Machine-learning estimates, not calculations

crystal & theory & remark & result \\
\hline
Cs$_2$Se$_3$(010)/MgI$_2$(01-11) & ML-estimated r²SCAN+rVV10 & - & ideal work of separation (W$_{sep}$) 0.23 J m-2 \\
K$_2$Pt(110)/MgSiN$_2$(010) & ML-estimated r²SCAN+rVV10 & - & ideal work of separation (W$_{sep}$) 0.78 J m-2 \\
TaP(101)/MgO(100) & ML-estimated r²SCAN+rVV10 & this method failed a lab check: work of separation & ideal work of separation (W$_{sep}$) 0.57 J m-2 \\
AgSbF$_6$(100)/Sr$_4$As$_2$O(001) & ML-estimated r²SCAN+rVV10 & - & ideal work of separation (W$_{sep}$) 1.55 J m-2 \\
SrHCl(001)/HfSiO$_4$(110) & ML-estimated r²SCAN+rVV10 & - & ideal work of separation (W$_{sep}$) 0.28 J m-2 \\
In(101) on C-ended Ti3AlC(001) (antiperovskite structure) & ML-estimated r²SCAN+rVV10 & this method has passed no lab check, and failed one on pairs that react & separation work 2.07 J m-2 \\
RuO$_2$(110) (rutile type)–Ce(111) interface & ML-estimated r²SCAN+rVV10 & this method has passed no lab check, and failed one on pairs that react & separation work 5.13 J m-2 \\
TiC(110) (rock salt type)–Ir(111) interface & ML-estimated r²SCAN+rVV10 & this method has passed no lab check, and failed one on pairs that react & separation work 5.09 J m-2 \\
Fm-3m RbCl(110) on R-3c FeBO3(10-11) & ML-estimated r²SCAN+rVV10 & - & ideal work of separation (W$_{sep}$) 0.48 J m-2 \\
Nd(0001)/MnPt(101) & ML-estimated r²SCAN+rVV10 & - & ideal work of separation (W$_{sep}$) 2.81 J m-2 \\
Pm-3m BaZrO3(110) on Cc Cu2SiS3(010) & ML-estimated r²SCAN+rVV10 & - & ideal work of separation (W$_{sep}$) 1.41 J m-2 \\
tetragonal HfO$_2$(101)/Bi$_2$Se$_3$(0001) & ML-estimated r²SCAN+rVV10 & - & ideal work of separation (W$_{sep}$) 0.29 J m-2 \\
RuGe(100)/BaHI(001) & ML-estimated r²SCAN+rVV10 & - & ideal work of separation (W$_{sep}$) 0.8 J m-2 \\
Pnma LaCrO3(110) on P63/mmc AgCoO2(0001) & ML-estimated r²SCAN+rVV10 & - & ideal work of separation (W$_{sep}$) 1.53 J m-2 \\
ScNi$_2$(110)/YZn(110) & ML-estimated r²SCAN+rVV10 & - & ideal work of separation (W$_{sep}$) 3.3 J m-2 \\
CaMg$_2$Sb$_2$(0001)/Li$_2$PdO$_2$(001) & ML-estimated r²SCAN+rVV10 & - & ideal work of separation (W$_{sep}$) 0.82 J m-2 \\